Values estimated by a neural network.

| Compound | Symmetry | Theory | Result |
|---|---|---|---|
| tetragonal Hf$_2$TaCo | P4/mmm | ML-DFT (r2SCAN) | hyperbolic window width 0.000 eV |
| YFeZnSn | Cmc21 | ML-DFT (r2SCAN) | reflectance (λ = 633 nm) 51.1 % |
| Sn12H24INaO6 | R-3 | ML-r2SCAN+rVV10 | gravimetric heat capacity at constant volume (298 K) 0.403 J g⁻¹ K⁻¹ |
| orthorhombic MgRhCu$_4$ | Cmmm | ML-DFT (r2SCAN) | elastic modulus 144 GPa |
| orthorhombic HgSiN$_2$ | Pna2$_1$ | ML-DFT (r2SCAN) | maximum thickness-shear-mode (TSM) coupling coefficient k² 2.8 % |
| PbCrFeO6 | P312 | ML-r2SCAN shifted to the HSE06 gap | predicted offset of the absorption onset above the band gap 0.206 eV |
| C8K8ClIO | P21/c | ML-r2SCAN+rVV10 | atomization energy per atom with SOC 4.42 eV/atom |
| cubic Lu$_2$Ir$_3$B$_6$ | F-43m | ML-DFT (r2SCAN) | reflectance (λ = 450 nm) 44.5 % |
| rhombohedral MnTi(PO$_4$)$_2$ | R3 | ML-r2SCAN+U shifted to the HSE06 gap | double refraction at long wavelengths 0.034 |
| KCa12Ge4O18(SO4)2Cl | R-3m | ML-r2SCAN shifted to the HSE06 gap | ordinary-ray index of refraction at a wavelength of 589 nm 1.72 |
| monoclinic Gd$_3$Hf$_4$NbRh$_9$C$_{14}$ | P2/m | ML-DFT (r2SCAN) | ρ$_{calc}$ 10.0 g/cm3 |
| hexagonal Ta$_3$MoS$_6$ | P6$_3$/mcm | ML-r2SCAN+rVV10 | energy by which FM order is favored over the best competing order -3 meV per magnetic atom |
| orthorhombic LaGaN$_2$ | Pmmn | ML-hybrid DFT (HSE06) | electronic part of the polarisability (α$_{el}$) 9.2 Å³ per formula unit |
| tetragonal Y$_2$PdAu$_3$Co$_4$ | P-4m2 | ML-DFT (r2SCAN) | ε″ (interband, 1.25 eV) 30.4 |
| rhombohedral Nb$_6$MoW$_2$O$_{21}$ | R3c | ML-r2SCAN+U | maximum magnetic moment on an individual atom 1.57 μ_B |
| rhombohedral Mg$_2$AlSbO$_6$ | R-3 | ML-hybrid DFT (HSE06) | predicted min. direct gap 5.36 eV |